Neural-network predictions for known or invented materials (not simulated directly)

[ML-r²SCAN+U] Al4PO7 (space group Cmcm): shear modulus G = 50 GPa
[ML-r²SCAN] Ge5As11P27 (space group P-1), (110) surface: surface energy γ = 0.26 J m-2